Estimates from a network trained on simulations (not simulated directly)

| Compound | Method | Remark | Formation energy [eV/atom] |
|---|---|---|---|
| a-Si0.74Mg0.26O1.74 | ML-DFT (r2SCAN) | a learned potential made the glass | -2.91 |
| a-As13Ge40Sb20Se27 | ML-r²SCAN+D3 | a learned potential made the glass | -0.01 |
| a-As57Ge9Se34 | ML-r²SCAN+D3 | a learned potential made the glass | 0.02 |
| amorphous Si62Al24La14 oxynitride with 39% N | ML-DFT (r2SCAN) | a learned potential made the glass | -2.31 |
| a-S66Sb7Si16Te11 | ML-r²SCAN+D3 | a learned potential made the glass | -0.30 |
| a-Si0.55Y0.25Al0.2O1.775 | ML-DFT (r2SCAN) | a learned potential made the glass | -3.18 |
| amorphous Al47Si44La9 oxynitride with 11% N | ML-DFT (r2SCAN) | a learned potential made the glass | -2.85 |
| amorphous As95Sr5 oxide | ML-DFT (r2SCAN) | a learned potential made the glass | -1.82 |